formula, space group, system, functional, remark, result
"AlP0.6875As0.3125/Ga0.0625Al0.9375P heterojunction, (001) orientation, at the in-plane lattice constant of GaAs", -, -, ML-HSE06 + SOC, this method failed a lab check, CBO (Al0.9375Ga0.0625P relative to AlAs0.3125P0.6875) -0.09 eV
NaLi2BO3, Pmmn, oxygen vacancy, ML-r2SCAN with HSE06 band edges, further charges may be stable, charge-state transition level (+/0) referenced to the VBM 3.09 eV
Ge8Se7S, R3m, -, "ML-HSE06 with spin-orbit coupling where it matters, averaged at 300 K, over all directions", -, average effective mass of holes with the HSE06 hybrid functional 0.45 m₀
Mo3W2Cr, Cmmm, -, ML-r2SCAN, -, bulk modulus B 276 GPa
OsO2/GaN(0001) interface, -, -, ML-r2SCAN with HSE06 band edges, this method failed a lab check, n-type Schottky barrier height 1.11 eV
Cs3InSb2, P-4m2, (110) surface, ML-RPBE, -, DFT-RPBE OH adsorption energy -0.24 eV
Sc6AsP5, C2/m, -, ML-r2SCAN, -, elastic shear modulus 69 GPa
BeGeN2, P41212, "neutral N vacancy, N-rich", ML-r2SCAN, -, ΔEf 3.39 eV